Calculated results with some random noise added

{"compound": "baddeleyite-type HfO2", "system": "Ti_Hf substitution beside calcium substituting for hafnium", "method": "approximate HSE06", "remark": "the host may rearrange around Ca_Hf–Ti_Hf(0); the host may rearrange around Ca_Hf(0)", "defect-pair binding energy for Ca_Hf(0) + Ti_Hf(0) → Ca_Hf–Ti_Hf(0) [eV]": 0.6}
{"compound": "GeO2", "system": "interstitial Si [0], α-quartz", "method": "approximate HSE06", "remark": "r2SCAN's barrier changed by +0.45 eV from the smaller supercell to the larger, so it may not be converged in the cell's size; In r2SCAN a form with the displaced host atom further from the guest, or the host further rearranged, lies up to 0.1 eV below the lowest compact form; At the highest saddle the closed shell isn't the lowest electronic state", "migration barrier (in all three dimensions) [eV]": 3.49}
{"compound": "ZrN", "space_group": "Fm-3m", "system": "C on interstitial sites, rock-salt", "method": "approximate r2SCAN", "migration enthalpy (in all three dimensions) [eV]": 2.07}
{"compound": "zinc-blende CdTe", "system": "mobile interstitial As in the -1 charge state", "method": "approximate r2SCAN", "migration energy (in all three dimensions) [eV]": 0.95}
{"compound": "wurtzite GaN", "system": "first-neighbour pair formed by substitutional Sc on the Ga site and H at an interstitial site", "method": "approximate HSE06", "pair binding energy at total charge +1 [eV]": 0.66}
{"compound": "Hf0.5Zr0.5O2 in hafnia's polar orthorhombic form, with Hf and Zr in alternate (001) planes", "system": "one Si atom in place of a host Hf atom and the W-on-Hf substitution on neighbouring sites", "method": "approximate HSE06", "energy lowering upon pairing, Si_Hf(0) + W_Hf(0) → Si_Hf–W_Hf(0) [eV]": 0.25}
{"compound": "periclase (MgO)", "system": "Li on Mg's site next to Na on Mg's site", "method": "approximate HSE06", "energy released by the reaction Li_Mg(0) + Na_Mg(-1) → Li_Mg–Na_Mg(-1) [eV]": 0.18}
{"compound": "β-Si3N4", "space_group": "P63/m", "system": "nearest-neighbour configuration of the Ti-on-Si substitution and substitutional C on the Si site", "method": "approximate HSE06", "remark": "some electrons of C_Si–Ti_Si(-4) may be the host's own; C_Si–Ti_Si(-4) may not be converged", "(-3/-4) level measured from the valence band maximum [eV]": 5.77}